{"formula": "NaBiO₂", "sg": "P6₃/mmc, No. 194", "xc": "ML-DFT (r2SCAN)", "mean lattice thermal conductivity with one isotope of each element at 300 K by the Boltzmann equation in r2SCAN [W/(m K)]": 3.7}
{"formula": "Y₂PdGa₂", "sg": "C2/m, No. 12", "xc": "ML-DFT (r2SCAN)", "plasma frequency [eV]": 2.81}
{"formula": "Mg₂ZnCu₂Ge₃P₄S₁₄", "sg": "P2₁, No. 4", "case": "(100)-oriented surface", "xc": "ML-DFT (r2SCAN)", "ionization energy [eV]": 5.77}
{"formula": "melt-quenched amorphous aluminum niobium silicon oxynitride (Nb/(Al+Nb+Si) = 0.12, Si/(Al+Nb+Si) = 0.09, N/(N+O) = 0.33)", "xc": "ML-DFT (r2SCAN)", "remark": "a learned potential made the glass", "static dielectric constant": 10.9}
{"formula": "GaAs/Al₀.₁₂₅Ga₀.₈₇₅As₀.₁₈₇₅P₀.₈₁₂₅ (substrate: GaAs(001))", "xc": "ML-HSE06 + SOC", "remark": "this method failed a lab check", "electron barrier from the first layer into the second [eV]": 0.09}
{"formula": "Cs2Ba4Pa2Mo16S41", "sg": "P2", "case": "(010) surface, from the bulk band edges", "xc": "ML-r2SCAN+rVV10", "ionization energy [eV]": 3.72}
{"formula": "AgRh₂Sn₆", "sg": "P4/mcc, No. 124", "xc": "ML-DFT (r2SCAN)", "energy of formation [eV/atom]": -0.19}
{"formula": "Cd₄Hg₂Pt₃O₁₂", "sg": "Aem2, No. 39", "case": "Cd vacancy (Vac_Cd) diffusion, ion charge: 2, path: the easiest", "xc": "ML-HSE06 on a learned potential's paths", "migration barrier [eV]": 0.98}
{"formula": "TbPr2Ni4Zn2", "sg": "C2/m", "case": "(010) surface", "xc": "ML-DFT (r2SCAN)", "work function [eV]": 3.41}
{"formula": "amorphous Mg56Pb17Bi15Hf12 oxide", "xc": "ML-r2SCAN+rVV10", "remark": "a learned potential made the glass", "density [g/cm³]": 6.38}
{"formula": "Rb₈PdI₃Cl₃", "sg": "P4̄, No. 81", "xc": "ML-r2SCAN+rVV10", "shear modulus [GPa]": 6.3}
{"formula": "Y₂Te₃", "sg": "R3̄m, No. 166", "xc": "ML-r2SCAN+rVV10", "mean linear thermal expansion at 300 K [ppm/K]": 12.6}